Estimated by a model fitted to DFT

ML-DFT (r2SCAN) run on HfO2 (P21/c), Cr migration by the interstitial mechanism, monoclinic, charge 0 finished: migration barrier = 2.65 eV
surrogate DFT (r2SCAN) run on rhombohedral TaLiO3 (#161), migration of the hydrogen interstitial, -1 charge state finished: migration barrier = 0.76 eV
estimated DFT (r2SCAN) run on fcc Cu (#225), migration of the Te_Cu–V_Cu pair finished: migration barrier = 0.9 eV
ML-predicted DFT (r2SCAN) run on zinc-blende ZnS (#216), migration of the arsenic interstitial, +1 charge state finished: migration barrier = 0.82 eV
ML-estimated DFT (r2SCAN) run on ZrO2 (P42/nmc), Ti migration by the interstitial mechanism, tetragonal, charge +1 finished: migration barrier = 2.14 eV
estimated hybrid DFT (HSE06) run on wurtzite AlN (#186), migration of the Ta_Al–V_Al pair, -1 charge state finished: migration barrier = 2.94 eV
ML-predicted DFT (r2SCAN) run on zinc-blende ZnSe (#216), migration of the Te_Se–V_Se pair, +1 charge state finished: migration barrier = 2.08 eV
surrogate hybrid DFT (HSE06) run on bixbyite Y2O3 (#206), migration of the Sr_Y–V_Y pair, -4 charge state finished: migration barrier = 2.65 eV